Q: What does ML-r2SCAN on a learned potential's paths give for N migration by the vacancy mechanism in TaSiN (P4/nmm) (path: the easiest)?
A: The diffusion energy barrier is 2.67 eV.

Task: estimate the ML-r2SCAN+rVV10 on a learned potential's paths result for Ga hopping between interstitial positions in Bi₂Ga₂Eu (P6₃/mmc) (path: the easiest).
Answer: diffusion energy barrier 0.35 eV

Task: estimate the ML-r2SCAN on a learned potential's paths result for O vacancy hopping in TiSrO₃ (Pnma) (ion charge: -2, path: the easiest).
Answer: diffusion energy barrier 0.48 eV

Task: estimate the ML-r2SCAN on a learned potential's paths result for O vacancy hopping in ScLaO₃ (Ibca) (ion charge: -2, path: the easiest).
Answer: diffusion energy barrier 0.61 eV

Task: estimate the ML-r2SCAN on a learned potential's paths result for Ge hopping between interstitial positions in PtLa₂Ge₁₀ (I4/mmm) (path: the easiest).
Answer: diffusion energy barrier 0.30 eV

Q: What does ML-r2SCAN on a learned potential's paths give for Ti migration by the vacancy mechanism in Ti6AlZn3Si3C3 (I-4m2) (path: the easiest)?
A: The diffusion energy barrier is 2.92 eV.

Task: estimate the ML-HSE06 on a learned potential's paths result for Sr vacancy hopping in ordered Sr₀.₅Ca₀.₅ZrO₃ (Pm3̄m) (ion charge: 2, path: the easiest).
Answer: diffusion energy barrier 2.89 eV

Task: estimate the ML-r2SCAN on a learned potential's paths result for Zn hopping between interstitial positions in Zn₃Pt₂ (P3̄m1) (path: the easiest).
Answer: diffusion energy barrier 0.39 eV

Q: What does ML-r2SCAN on a learned potential's paths give for Sr migration by the vacancy mechanism in SrHfO3 (Pnma) (charge: 2, path: the easiest)?
A: The diffusion energy barrier is 3.51 eV.

Q: What does ML-r2SCAN on a learned potential's paths give for P hopping between interstitial positions in Sr₂P₂S₆ (R3̄) (ion charge: 1, path: the easiest)?
A: The diffusion energy barrier is 0.69 eV.

Q: What does ML-r2SCAN on a learned potential's paths give for vanadium hopping between interstitial positions in SnV₆Ca (Pm3̄n) (path: the easiest)?
A: The diffusion energy barrier is 0.45 eV.

Task: estimate the ML-r2SCAN on a learned potential's paths result for Sr migration by the vacancy mechanism in BaSr3Zn (Pm-3m) (path: the easiest).
Answer: diffusion energy barrier 0.41 eV

Q: What does ML-r2SCAN on a learned potential's paths give for Co migration by the vacancy mechanism in Lu2In2Co2S7 (P21/c) (charge: 1, path: the easiest)?
A: The diffusion energy barrier is 1.30 eV.

Q: What does ML-HSE06 on a learned potential's paths give for Ca migration by the vacancy mechanism in Ca2SnO4 (Pnma) (charge: 2, path: the easiest)?
A: The diffusion energy barrier is 0.92 eV.

Q: What does ML-r2SCAN on a learned potential's paths give for F hopping between interstitial positions in SnZn₂F₆ (P312) (ion charge: -1, path: the easiest)?
A: The diffusion energy barrier is 0.31 eV.

Q: What does ML-r2SCAN on a learned potential's paths give for Se hopping between interstitial positions in ordered Cd₀.₂₅Zn₀.₇₅Se (P4̄3m) (path: the easiest)?
A: The diffusion energy barrier is 0.33 eV.